Rough figures, taken from calculations and perturbed at random.

The table lists the approximate r2SCAN maximum saddle-point energy of jumps in which the solute moves for migration of the S(O)–Va(O) pair in rutile GeO2 (q=0) as about 1.7 eV.
Question: For migration of the B(Ga)–Va(Ga) pair in zinc-blende GaAs (q=-3), what is the maximum saddle-point energy of jumps in which the solute moves in approximate r2SCAN? Answer: 2.89 eV.
In the case of migration of the N(O)–Va(O) pair in polar orthorhombic HfO2 (q=-1) (remark: The program warned of excitonic_instability at the lowest form or on the highest hop, so an electronic state may not be the lowest; At the highest saddle the closed shell isn't the lowest electronic state; If the spin changes on the way, to 2 unpaired electrons, the barrier in HSE06 could be as low as 3.03 eV), the maximum saddle-point energy of jumps in which the solute moves from approximate HSE06 is about 2.93 eV.
Approximate r2SCAN maximum saddle-point energy of jumps in which the solute moves for migration of the Sn(In)–Va(In) pair in bixbyite In2O3 (q=-2): 2.69 eV.
The approximate r2SCAN number for the maximum saddle-point energy of jumps in which the solute moves of migration of the Ru(Cu)–Va(Cu) pair in fcc Cu is about 1.23 eV.
Approximate r2SCAN predicts the maximum saddle-point energy of jumps in which the solute moves for migration of the Ag(W)–Va(W) pair in bcc W to be 1.0 eV.
The approximate r2SCAN prediction for the maximum saddle-point energy of jumps in which the solute moves of migration of the Al(Ir)–Va(Ir) pair in fcc Ir is about 1.26 eV.
For migration of the Nb(Zr)–Va(Zr) pair in monoclinic ZrO2 (q=-3), the approximate r2SCAN maximum saddle-point energy of jumps in which the solute moves is 3.2 eV.
Applied to Zr migration by the vacancy mechanism in Sc2O3 (Ia-3, bixbyite, on Sc's site, paired with a vacancy of Sc, charge -2), approximate HSE06 gives the maximum saddle-point energy of jumps in which the solute moves as about 3.02 eV.
Estimated maximum saddle-point energy of jumps in which the solute moves for Sn migration by the vacancy mechanism in SiC (F-43m, 3C, on Si's site, paired with a vacancy of Si, charge +1, unpaired electrons: 1) (approximate r2SCAN): about 6.57 eV.
Checked the approximate r2SCAN maximum saddle-point energy of jumps in which the solute moves for migration of the P(Si)–Va(Si) pair in fluorite-type CoSi2 and got 2.24 eV.
Modelling migration of the N(O)–Va(O) pair in rutile GeO2 (q=+1) with approximate HSE06, one finds that the maximum saddle-point energy of jumps in which the solute moves is about 2.47 eV.
Here the maximum saddle-point energy of jumps in which the solute moves for migration of the In(Mo)–Va(Mo) pair in bcc Mo is given by approximate r2SCAN as about 0.1 eV.
For the maximum saddle-point energy of jumps in which the solute moves for Nb migration by the vacancy mechanism in HfO2 (P21/c, monoclinic, on Hf's site, paired with a vacancy of Hf, charge -3), the approximate HSE06 value is about 3.27 eV.
